Surrogate-model predictions

Crystal & Method & Remark & Ideal work of separation [J m⁻²] \\
\hline
Fm-3m Cu(100) on P63/mmc Nb2AlC(0001) & ML-estimated r²SCAN+rVV10 & - & 4.2 \\
Fe(110) with a SrHg(100) overlayer & ML-estimated r²SCAN+rVV10 & - & 2.2 \\
SrMg2Sb2(0001) with a Hf5Ge3(0001) overlayer & ML-estimated r²SCAN+rVV10 & this method failed a lab check: work of separation & 2.3 \\
TiH2(101) with a La2BiO2(103) overlayer & ML-estimated r²SCAN+rVV10 & - & 1.2 \\
FeAl3Si2(100) with a Ti3Al(10-10) overlayer & ML-estimated r²SCAN+rVV10 & - & 3.5 \\
Ta(100) with a Rh2P(111) overlayer & ML-estimated r²SCAN+rVV10 & - & 4.4 \\
NbB(001) with a fcc Co(111) overlayer & ML-estimated r²SCAN+rVV10 & - & 4.3 \\
P63/mmc Os(10-11) on R-3c AlF3(0001) & ML-estimated r²SCAN+rVV10 & this method failed a lab check: work of separation & 0.5 \\